Learned estimates of DFT results for real and hypothetical materials (not first-principles results):

## monoclinic TbSb$_3$S$_6$ in P2$_1$/m, No. 11
ML-DFT-HSE06 results
remark: 4f levels left out
estimated band gap: 1.48 eV